Crystal  Space group  Case  Functional  Remark  Result
trigonal Sr₅Bi₂Te₂Se₆  P3̄m1  -  ML-r2SCAN+rVV10  without LO-TO splitting  maximum zone-center phonon frequency (no LO-TO splitting) 191 cm⁻¹
rhombohedral InGaP₂  R3m  Sn substitutional on In  ML-HSE06 hybrid DFT  further charges may be stable  (0/−) charge transition level above the VBM 1.78 eV
CuInSeS  Cc  P on Se's site, in the growth that favours it most  ML-r2SCAN with HSE06 band edges  further charges may be stable  E_form (EF at midgap) 0.97 eV
MgSe  F-43m  Mg migration by the vacancy mechanism, charge: 2, path: the easiest  ML-HSE06 on a learned potential's paths  -  migration energy ΔEm 0.77 eV
P42/nmc ZrO2(100) on Pmn21 Cu3AsS4(010), fit 2  -  -  ML-r2SCAN+rVV10 with HSE06 band edges  -  valence band offset Ev(ZrO₂) − Ev(Cu₃AsS₄) -2.60 eV
tetragonal CaFeRuP₂  I4̄m2  -  ML-r2SCAN meta-GGA  -  estimated band gap 0.00 eV
orthorhombic Th₂₄Te₁₆Ir₇Rh (012)  Pmmn  -  ML-r2SCAN+rVV10  -  workfunction 3.35 eV
Al2Cr3Co9C8  P-62m  -  ML-r2SCAN meta-GGA  -  formation energy from the elements 0.10 eV per atom